Surrogate-model predictions

{"compound": "ScAs (100) on CuSe2 (001)", "method": "estimated r2SCAN+rVV10", "work of separation [J/m²]": 0.94}
{"compound": "ZnF2 (100) on RuTe2 (110)", "method": "estimated r2SCAN+rVV10", "work of separation [J/m²]": 0.58}
{"compound": "NdMg2 (111) on PtSi (100)", "method": "estimated r2SCAN+rVV10", "work of separation [J/m²]": 3.21}
{"compound": "cubic TaN (100) on Ti5Si4 (001)", "method": "estimated r2SCAN+rVV10", "work of separation [J/m²]": 2.69}
{"compound": "Bi (0001) in contact with Y-terminated YB2 (0001)", "method": "estimated r2SCAN+rVV10", "remark": "this method has passed no lab check, and failed one on pairs that react", "work of separation [J/m²]": 1.24}
{"compound": "NiAs (10-10) on Xe (111)", "method": "estimated r2SCAN+rVV10", "remark": "this method failed a lab check: work of separation", "work of separation [J/m²]": 0.17}
{"compound": "Hf (0001) in contact with WO3 (010)", "method": "estimated r2SCAN+rVV10", "remark": "this method failed a lab check: a work of adhesion's change between two substrates", "work of separation [J/m²]": 3.65}
{"compound": "Fddd TiSi2(111) on Pm-3m SrTiO3(100)", "method": "estimated r2SCAN+rVV10", "remark": "this method failed a lab check: work of separation", "work of separation [J/m²]": 1.16}
{"compound": "Cd (0001) on AgAlTe2 (101)", "method": "estimated r2SCAN+rVV10", "remark": "this method failed a lab check: work of separation", "work of separation [J/m²]": 0.59}
{"compound": "In (101) in contact with V-terminated V3Si (111)", "method": "estimated r2SCAN+rVV10", "remark": "this method has passed no lab check, and failed one on pairs that react", "work of separation [J/m²]": 2.89}
{"compound": "Cu3Au (111) on NiMnSb (111)", "method": "estimated r2SCAN+rVV10", "work of separation [J/m²]": 2.8}
{"compound": "NiGe (101) on Ag5SbS4 (010)", "method": "estimated r2SCAN+rVV10", "remark": "this method failed a lab check: work of separation", "work of separation [J/m²]": 1.31}
{"compound": "R-3c Ga2O3(10-11) on P-3m1 TiS2(0001)", "method": "estimated r2SCAN+rVV10", "work of separation [J/m²]": 0.43}
{"compound": "PaIr3 (111) on BaF2 (111)", "method": "estimated r2SCAN+rVV10", "remark": "this method failed a lab check: work of separation", "work of separation [J/m²]": 0.93}
{"compound": "Fm-3m Al(111) on Pnnm PtGe2(110)", "method": "estimated r2SCAN+rVV10", "work of separation [J/m²]": 1.52}
{"compound": "HfSe3 (10-1) on ZnTe (110)", "method": "estimated r2SCAN+rVV10", "work of separation [J/m²]": 0.25}
{"compound": "CoAl(110) on B-ended ScB2(11−21) (aluminium diboride structure)", "method": "estimated r2SCAN+rVV10", "remark": "this method has passed no lab check, and failed one on pairs that react", "work of separation [J/m²]": 4.1}
{"compound": "F-43m BP(111)B on R-3m Ca2Pt3O8(0001)", "method": "estimated r2SCAN+rVV10", "work of separation [J/m²]": 2.47}
{"compound": "TiAl (110) on Ca4Al6O13 (100)", "method": "estimated r2SCAN+rVV10", "remark": "this method failed a lab check: work of separation", "work of separation [J/m²]": 1.3}
{"compound": "Ba2Nb5O9 (001) on NbO (100)", "method": "estimated r2SCAN+rVV10", "work of separation [J/m²]": 4.04}
{"compound": "V3Sb (110) on WC (10-10)", "method": "estimated r2SCAN+rVV10", "work of separation [J/m²]": 5.59}
{"compound": "Ti2O (10-10) on ZnSe (110)", "method": "estimated r2SCAN+rVV10", "remark": "this method failed a lab check: work of separation", "work of separation [J/m²]": 2.41}
{"compound": "Sr2GeSe4 (010) on BaF2 (110)", "method": "estimated r2SCAN+rVV10", "work of separation [J/m²]": 0.57}
{"compound": "HfTe2 (0001) on LaPb3 (111)", "method": "estimated r2SCAN+rVV10", "work of separation [J/m²]": 0.55}
{"compound": "ThN (100) on HgPo (110)", "method": "estimated r2SCAN+rVV10", "work of separation [J/m²]": 1.84}
{"compound": "Ni3P (110) on CdZnTe2 (100) [zincblende (110)]", "method": "estimated r2SCAN+rVV10", "remark": "this method failed a lab check: work of separation", "work of separation [J/m²]": 1.01}
{"compound": "CoSi2 (110) on MgAu (110)", "method": "estimated r2SCAN+rVV10", "work of separation [J/m²]": 2.28}
{"compound": "Rh (001) in contact with VN (001)", "method": "estimated r2SCAN+rVV10", "remark": "this method has passed no lab check, and failed one on pairs that react", "work of separation [J/m²]": 2.9}
{"compound": "I4/mmm Ba3In2O6(001) on Fm-3m LiI(100)", "method": "estimated r2SCAN+rVV10", "work of separation [J/m²]": 0.86}
{"compound": "Re (0001) on Bi2Te2Se (0001)", "method": "estimated r2SCAN+rVV10", "remark": "this method failed a lab check: work of separation", "work of separation [J/m²]": 1.47}
{"compound": "Ti2AlN (10-10) on HfSiO4 (110)", "method": "estimated r2SCAN+rVV10", "remark": "this method failed a lab check: work of separation", "work of separation [J/m²]": 1.06}
{"compound": "TiSi2 (010) (Fddd) on BaCu2O2 (001)", "method": "estimated r2SCAN+rVV10", "remark": "this method failed a lab check: work of separation", "work of separation [J/m²]": 2.28}